Estimates from a network trained on simulations for possibly hypothetical materials:

Q: What does ML-hybrid DFT (HSE06) give for the (101) surface of SrLa2O4 (Pnma) (from the bulk band edges)?
A: The valence band maximum below the vacuum level is 5.41 eV.

Q: What does ML-DFT (PBEsol) give for a (02$\bar{2}$1)-oriented surface of Eu$_3$Ag$_2$ (R$\bar{3}$, no. 148)?
A: The surface energy γ is 0.68 J/m².

Task: estimate the ML-r²SCAN+rVV10 result for Rb$_2$PtO$_2$Br$_4$ (I4/mmm, no. 139).
Answer: m$_h$* 1.77 m_0

Q: What does ML-DFT (r2SCAN) give for Hf3Al on amorphous ZrO2 (remark: a learned potential made the glass; this method failed a lab check)?
A: The effective gate work function φ$_m$,eff is 3.71 eV.

Task: estimate the ML-r²SCAN+rVV10 result for a (121)-oriented surface of PdNiS$_2$ (P4$_2$/m, no. 84).
Answer: valence band maximum below the vacuum level 5.71 eV

Q: What does ML-DFT (r2SCAN) give for ZrRh3 on α-Ga2O3(11-20)?
A: The interface energy is -0.47 J/m².

Q: What does ML-r²SCAN+rVV10 give for K$_2$CdBr$_4$ (I4/mmm, no. 139)?
A: The G-modulus is 8.1 GPa.

Task: estimate the ML-DFT (r2SCAN) result for Sc$_2$VRu$_3$ (P$\bar{3}$m1, no. 164).
Answer: estimated bandgap energy 0.00 eV

Task: estimate the ML-DFT (r2SCAN) result for LiIn$_8$Cu$_3$AgBi$_3$ (C2/m, no. 12).
Answer: G-modulus 16.4 GPa

Q: What does ML-r²SCAN+U give for Li4SbH7 (F-43m)?
A: The estimated bandgap energy is 2.91 eV.

Task: estimate the ML-r²SCAN+D3 result for melt-quenched amorphous Si$_{38}$Se$_{32}$S$_{30}$ (remark: a learned potential made the glass).
Answer: formation energy -0.45 eV/atom

Task: estimate the ML-DFT (r2SCAN) result for Ru$_3$PtIn$_4$ (Cmce, no. 64).
Answer: G-modulus 71 GPa